These calculated values have been blurred a little, so none is exact

We ran approximate HSE06 hybrid DFT on S on C's site next to a vacancy of C in 4H-SiC in P63mc and found that its transition level ε(3+/2+) measured from the VBM is 0.27 eV. We ran approximate HSE06 hybrid DFT on a pair made of a zinc-site vacancy and a zinc-site vacancy in wurtzite ZnO in No. 186 (remark: the host may rearrange around v_Zn–v_Zn(-1)) and found that its transition level ε(-/3-) measured from the VBM is 2.03 eV. When a pair made of tungsten substituting for hafnium and magnesium substituting for hafnium in HfZrO₄ in No. 7 (modeled as an ordered alloy) is calculated with approximate HSE06 hybrid DFT (remark: some electrons of Mg_Hf–W_Hf(-6) may be the host's own; Mg_Hf–W_Hf(-6) may not be converged; some electrons of W_Hf(-4) may be the host's own), the pair binding energy (positive if bound) for Mg(Hf)²⁻ + W(Hf)⁴⁻ → (Mg(Hf)–W(Hf))⁶⁻ is -0.71 eV. When a pair made of germanium substituting for zirconium and chlorine substituting for oxygen in monoclinic ZrO₂ in No. 14 is calculated with approximate HSE06 hybrid DFT, the pair binding energy (positive if bound) for Cl(O)⁺ + Ge(Zr)²⁻ → (Cl(O)–Ge(Zr))⁻ is 0.7 eV. We ran approximate HSE06 hybrid DFT on a pair made of fluorine at an interstitial site and lutetium substituting for hafnium in monoclinic HfO₂ (remark: Lu_Hf–F_i(0) can rearrange into a lower defect; the host may rearrange around Lu_Hf–F_i(0); the host may rearrange around Lu_Hf–F_i(-1); Lu_Hf–F_i can rearrange into a lower defect) and found that its transition level ε(0/-) measured down from the CBM is 4.43 eV. When a pair made of carbon substituting for nitrogen and carbon substituting for nitrogen in wurtzite GaN is calculated with approximate HSE06 hybrid DFT (remark: C_N–C_N(+4) may not be converged; the host may rearrange around C_N–C_N(+4); the host may rearrange around C_N(+3)), the pair binding energy (positive if bound) for p-type limit, EF = Ev is 2.93 eV. When C on Al's site next to Mg on Al's site in α-Al2O3 in R-3c is calculated with approximate HSE06 hybrid DFT, the pair binding energy (positive if bound) for C(Al)⁺ + Mg(Al)⁰ → (C(Al)–Mg(Al))⁺ is 0.82 eV. When a pair made of hydrogen at an interstitial site and sulfur substituting for oxygen in beta-Ga₂O₃ in No. 12 is calculated with approximate HSE06 hybrid DFT (remark: S_O–H_i(+5) may not be converged; the host may rearrange around S_O–H_i(+5)), the transition level ε(5+/3+) measured from the VBM is 0.48 eV.